Estimates from a network trained on simulations for materials that may not exist.

At the ML-r2SCAN+rVV10 with HSE06 band edges level, Li_{Cd} in tetragonal InCd₂AgS₄ [No. 121] (in the growth that favours it most) (remark: further charges may be stable) shows a formation energy with Fermi level in mid gap of 0.4 eV.
According to ML-r2SCAN with HSE06 band edges, P_{As} in monoclinic RhSbAs [No. 14] (in the growth that favours it most) (remark: further charges may be stable) has a formation energy with Fermi level in mid gap of 0.2 eV.
At the ML-r2SCAN with HSE06 band edges level, La on Sr's site in SrSi7P10 [P1] (in the growth that favours it most) (remark: further charges may be stable) shows a formation energy with Fermi level in mid gap of 0.2 eV.
At the ML-r2SCAN+rVV10 with HSE06 band edges level, Hᵢ in cubic ordered Cd₀.₂₅Zn₀.₇₅Te [No. 215] (in the growth that favours it most) (remark: further charges may be stable) shows a formation energy with Fermi level in mid gap of 2.1 eV.
At the ML-r2SCAN with HSE06 band edges level, I_{Te} in trigonal AlGeSiTe [No. 164] (in the growth that favours it most) (remark: further charges may be stable) shows a formation energy with Fermi level in mid gap of 1.2 eV.
According to an ML model of the study of a defect (r2SCAN+rVV10, against HSE06's band edges), Taᵢ in cubic indium arsenide [No. 216] (remark: further charges may be stable) has a defect's formation energy in mid-gap, under the growth that favours it of 3.3 eV.
According to ML-r2SCAN with HSE06 band edges, Si_{As} in loellingite iron diarsenide (in the growth that favours it most) (remark: further charges may be stable) has a formation energy with Fermi level in mid gap of 0.9 eV.
At the ML-r2SCAN with HSE06 band edges level, V_{S} in orthorhombic ZnBa₂S₃ [No. 62] (in the growth that favours it most) (remark: further charges may be stable) shows a formation energy with Fermi level in mid gap of 0.9 eV.
At the ML-r2SCAN with HSE06 band edges level, Zn vacancy in CaBeZn2Ni2O6 [C2/c] (in the growth that favours it most) (remark: further charges may be stable) shows a formation energy with Fermi level in mid gap of 1.2 eV.
According to ML-r2SCAN with HSE06 band edges, Hf on P's site in ZnP2 [P21/c] (in the growth that favours it most) (remark: further charges may be stable) has a formation energy with Fermi level in mid gap of 3.8 eV.
According to an ML model of the study of a defect (r2SCAN, against HSE06's band edges), Mg_{Lu} in monoclinic lutetium niobate [No. 15] (remark: further charges may be stable) has a defect's formation energy in mid-gap, under the growth that favours it of 0.6 eV.
At the ML-r2SCAN with HSE06 band edges level, V_{Gd} in trigonal gadolinium oxide [No. 164] (in the growth that favours it most) (remark: further charges may be stable) shows a formation energy with Fermi level in mid gap of 0.4 eV.
At the ML-r2SCAN with HSE06 band edges level, Cl on O's site in KTlO2 [R-3m] (in the growth that favours it most) (remark: further charges may be stable) shows a formation energy with Fermi level in mid gap of 1.4 eV.
According to ML-r2SCAN with HSE06 band edges, Al on Mg's site in Mg2NF [I41/amd] (in the growth that favours it most) (remark: further charges may be stable) has a formation energy with Fermi level in mid gap of 0.5 eV.
At the ML model of the study of a defect (r2SCAN, against HSE06's band edges, with one trapped carrier's self-interaction removed) level, N_{O} in triclinic Ag₃S₂O₇ [No. 2] (remark: further charges may be stable) shows a defect's formation energy in mid-gap, under the growth that favours it of 2.6 eV.
At the ML-r2SCAN with HSE06 band edges level, Mo_{V} in orthorhombic TlVO₉S₂ [No. 19] (in the growth that favours it most) (remark: further charges may be stable) shows a formation energy with Fermi level in mid gap of -0.6 eV.
At the ML-r2SCAN with HSE06 band edges level, Si_{B} in monoclinic YBS₃O₁₂ [No. 15] (in the growth that favours it most) (remark: further charges may be stable) shows a formation energy with Fermi level in mid gap of 2.2 eV.
At the ML model of the study of a defect (r2SCAN, against HSE06's band edges) level, Hᵢ in rankinite (tricalcium disilicate) (remark: further charges may be stable) shows a defect's formation energy in mid-gap, under the growth that favours it of 1.2 eV.
According to ML-r2SCAN+rVV10 with HSE06 band edges, V_{Cs} in orthorhombic CsKTe [No. 62] (in the growth that favours it most) (remark: further charges may be stable) has a formation energy with Fermi level in mid gap of 0.3 eV.
At the ML-r2SCAN with HSE06 band edges level, Li on Zn's site in Cd4ZnS5 [R3m] (in the growth that favours it most) (remark: further charges may be stable) shows a formation energy with Fermi level in mid gap of 0.1 eV.
According to ML-r2SCAN with HSE06 band edges, Laᵢ in monoclinic La₄Si₂PO₈Cl [No. 11] (in the growth that favours it most) (remark: further charges may be stable) has a formation energy with Fermi level in mid gap of 4.9 eV.
According to ML-r2SCAN with HSE06 band edges, Y_{Sr} in rhombohedral strontium hexafluorotitanate [No. 166] (in the growth that favours it most) (remark: further charges may be stable) has a formation energy with Fermi level in mid gap of -1.0 eV.
At the ML-r2SCAN with HSE06 band edges level, O vacancy in EuSb3O9 [Cmcm] (in the growth that favours it most) (remark: further charges may be stable) shows a formation energy with Fermi level in mid gap of 0.7 eV.
According to ML-r2SCAN with HSE06 band edges, Ga_{Si} in tetragonal AlMnSi [No. 107] (in the growth that favours it most) (remark: further charges may be stable) has a formation energy with Fermi level in mid gap of 0.4 eV.
According to ML-r2SCAN+rVV10 with HSE06 band edges, S on Se's site in Ag2Al2S3Se [C2] (in the growth that favours it most) (remark: further charges may be stable) has a formation energy with Fermi level in mid gap of 0.0 eV.
According to ML-r2SCAN+rVV10 with HSE06 band edges, substitutional vanadium on the W site in hexagonal ordered W₀.₅Mo₀.₅SeS [No. 187] (in the growth that favours it most) (remark: further charges may be stable) has a formation energy with Fermi level in mid gap of 0.0 eV.
At the ML model of the study of a defect (r2SCAN, against HSE06's band edges) level, Hᵢ in monoclinic ordered In₀.₅GaAl₀.₅O₃ [No. 15] (remark: further charges may be stable) shows a defect's formation energy in mid-gap, under the growth that favours it of 0.1 eV.
According to an ML model of the study of a defect (r2SCAN, against HSE06's band edges), Hᵢ in orthorhombic Nb₂BaO₄ [No. 19] (remark: further charges may be stable) has a defect's formation energy in mid-gap, under the growth that favours it of 1.4 eV.
According to ML-r2SCAN+rVV10 with HSE06 band edges, Fe on Se's site in Se [P3121] (in the growth that favours it most) (remark: further charges may be stable) has a formation energy with Fermi level in mid gap of 1.7 eV.
At the ML-r2SCAN with HSE06 band edges level, N_{O} in tetragonal thorium oxyselenide [No. 129] (in the growth that favours it most) (remark: further charges may be stable) shows a formation energy with Fermi level in mid gap of 0.0 eV.
At the ML-r2SCAN with HSE06 band edges level, N_{O} in triclinic ZnBaAs₂O₇ [No. 2] (in the growth that favours it most) (remark: further charges may be stable) shows a formation energy with Fermi level in mid gap of 3.5 eV.
According to an ML model of the study of a defect (r2SCAN, against HSE06's band edges), Brᵢ in monoclinic ordered AgGaSe₁.₅S₀.₅ [No. 5] (remark: further charges may be stable) has a defect's formation energy in mid-gap, under the growth that favours it of 2.4 eV.